Calculated results with some random noise added

approximate HSE06 gives Al-vacancy-assisted migration of Al-site Ga in zinc-blende AlAs [No. 216] (q = -3) a migration barrier (in all three dimensions) of 2.15 eV.
approximate HSE06 predicts that interstitial H (H_i) diffusion in diamond-cubic Ge [No. 227] (q = -1) has a migration barrier (in all three dimensions) of 0.67 eV.
approximate r²SCAN gives F migration by the vacancy mechanism in Y2O3 [Ia-3] (bixbyite, on O's site, paired with a vacancy of O, charge +1) a migration barrier (in all three dimensions) of 2.05 eV.
approximate r²SCAN gives interstitial As (As_i) diffusion in hexagonal La2O3 [No. 164] (q = -1) (remark: The lowest form's or the saddle's largest moves, in the smaller cell and then in HSE06, add up to over 0.8 Å, so HSE06's value is less sure) a migration barrier (within the (0 0 1) plane) of 0.26 eV.
approximate r²SCAN gives interstitial N (N_i) diffusion in diamond-cubic Si [No. 227] (q = -1) a migration barrier (in all three dimensions) of 0.32 eV.
approximate HSE06 gives interstitial O (O_i) diffusion in zinc-blende CdTe [No. 216] (q = 0) a migration barrier (in all three dimensions) of 1.39 eV.
approximate r²SCAN predicts that interstitial Br (Br_i) diffusion in polar orthorhombic HfO2 [No. 29] (q = +1) has a migration barrier (along [1 0 0]) of 0.69 eV.
approximate HSE06 predicts that interstitial P (P_i) diffusion in α-quartz GeO2 [No. 152] (q = +5) has a migration barrier (along [0 0 1]) of 2.11 eV.
approximate HSE06 gives interstitial Pd (Pd_i) diffusion in zinc-blende BN [No. 216] (q = 0) a migration barrier (in all three dimensions) of 2.05 eV.
approximate r²SCAN gives Ta-vacancy-assisted migration of Ta-site Ag in WC-type TaN [No. 187] a migration barrier (within the (0 0 1) plane) of 3.29 eV.
approximate r²SCAN gives H migration by the interstitial mechanism in HfZrO4 [Pc] (ordered ferroelectric, charge +1) a migration barrier (within the (0 1 0) plane) of 0.86 eV.
approximate HSE06 predicts that interstitial Al (Al_i) diffusion in zinc-blende InP [No. 216] (q = +1) has a migration barrier (in all three dimensions) of 0.74 eV.
approximate HSE06 gives interstitial In (In_i) diffusion in zircon-type ZrSiO4 [No. 141] (q = +1) a migration barrier (along [0 0 1]) of 0.18 eV.
approximate r²SCAN gives interstitial B (B_i) diffusion in bulk 2H-WS2 [No. 194] (q = -1) a migration barrier (within the (0 0 1) plane) of 1.22 eV.
approximate r²SCAN predicts that interstitial Cr (Cr_i) diffusion in wurtzite AlN [No. 186] (q = 0) (remark: At the highest saddle the closed shell isn't the lowest electronic state; If the spin changes on the way, to 4 unpaired electrons, the barrier in r2SCAN could be as low as 1.31 eV; If the spin changes on the way, to 4 unpaired electrons, the barrier in HSE06 could be as low as 1.23 eV; If the spin changes on the way, to 2 unpaired electrons, the barrier in r2SCAN in the smaller cell could be as low as 1.58 eV) has a migration barrier (within the (0 0 1) plane) of 2.42 eV.
approximate r²SCAN predicts that C-vacancy-assisted migration of C-site O in 3C-SiC [No. 216] (q = +2) has a migration barrier (in all three dimensions) of 4.79 eV.
approximate r²SCAN gives B migration by the vacancy mechanism in CoSi2 [Fm-3m] (fluorite-type, on Si's site, paired with a vacancy of Si) a migration barrier (in all three dimensions) of 1.47 eV.
approximate HSE06 gives La migration by the interstitial mechanism in InGaZnO4 [P2/m] (ordered crystalline, charge +3) (remark: In r2SCAN another form that isn't compact lies up to 0.5 eV below the one that the barrier counts from) a migration barrier (along [0 1 0]) of 2.64 eV.
approximate r²SCAN predicts that Al-vacancy-assisted migration of Al-site Ag in fcc Al [No. 225] has a migration barrier (in all three dimensions) of 1.08 eV.
approximate r²SCAN predicts that P migration by the vacancy mechanism in BAs [F-43m] (zinc-blende, on As's site, paired with a vacancy of As, charge +1) (remark: r2SCAN's barrier changed by +0.53 eV from the smaller supercell to the larger, so it may not be converged in the cell's size; The final single points moved r2SCAN's barrier by -0.16 eV, so it depends on the k-points, or on which electronic state a run finds; In r2SCAN the search met a form with two or more host atoms on other elements' sites, 4.3 eV under the path's top; In r2SCAN a state with 2 unpaired electrons is lower at the lowest form or the saddle, and no path was calculated in it) has a migration barrier (in all three dimensions) of 6.12 eV.
approximate r²SCAN predicts that interstitial Ge (Ge_i) diffusion in rhombohedral LiTaO3 [No. 161] (q = +4) has a migration barrier (in all three dimensions) of 3.37 eV.
approximate r²SCAN gives Mg migration by the interstitial mechanism in GaSb [F-43m] (zinc-blende, charge +2) a migration barrier (in all three dimensions) of 1.15 eV.
approximate HSE06 gives interstitial Zn (Zn_i) diffusion in zinc-blende GaAs [No. 216] (q = 0) a migration barrier (in all three dimensions) of 1.22 eV.
approximate r²SCAN predicts that interstitial Al (Al_i) diffusion in bulk 2H-MoS2 [No. 194] (q = +1) has a migration barrier (within the (0 0 1) plane) of 1.86 eV.
approximate r²SCAN predicts that Te-vacancy-assisted migration of Te-site P in zinc-blende ZnTe [No. 216] (q = -1) has a migration barrier (in all three dimensions) of 2.57 eV.
approximate r²SCAN predicts that interstitial Be (Be_i) diffusion in orthorhombic Si2N2O [No. 36] (q = +2) has a migration barrier (along [0 0 1]) of 0.79 eV.
approximate r²SCAN predicts that S migration by the vacancy mechanism in Al2O3 [C2/m] (θ-phase, on O's site, paired with a vacancy of O, charge +2) has a migration barrier (along [0 1 0]) of 2.33 eV.
approximate r²SCAN predicts that O-vacancy-assisted migration of O-site C in rock-salt MgO [No. 225] (q = 0, unpaired electrons: 2) (remark: If the spin changes on the way, to 0 unpaired electrons, the barrier in r2SCAN could be as low as 3.45 eV; If the spin changes on the way, to 0 unpaired electrons, the barrier in HSE06 could be as low as 3.22 eV) has a migration barrier (in all three dimensions) of 4.06 eV.
approximate r²SCAN gives Zr-vacancy-assisted migration of Zr-site Ga in rock-salt ZrN [No. 225] (remark: The lowest form has the vacancy as far from the guest as the definition allows, so they may repel, and be kept together only by the definition) a migration barrier (in all three dimensions) of 3.66 eV.
approximate r²SCAN predicts that Zn-vacancy-assisted migration of Zn-site Cu in zinc-blende ZnSe [No. 216] (q = -2, unpaired electrons: 1) has a migration barrier (in all three dimensions) of 0.4 eV.
approximate r²SCAN gives interstitial Si (Si_i) diffusion in wurtzite BeO [No. 186] (q = +4) (remark: In r2SCAN another form that isn't compact lies up to 0.5 eV below the one that the barrier counts from) a migration barrier (within the (0 0 1) plane) of 2.25 eV.
approximate r²SCAN predicts that interstitial Ge (Ge_i) diffusion in zinc-blende ZnS [No. 216] (q = +2) (remark: The lowest form's or the saddle's largest moves, in the smaller cell and then in HSE06, add up to over 0.8 Å, so HSE06's value is less sure) has a migration barrier (in all three dimensions) of 0.23 eV.